* NiSbAsO<sub>6</sub> in P-31c, trigonal, (21-31) face, from the bulk band edges: ML-DFT (r2SCAN) ionization energy 8.04 eV
* Tb6PtI10 in P-1, (111) surface, from the bulk band edges: ML-hybrid DFT (HSE06) (remark: 4f levels left out) ionization energy 4.17 eV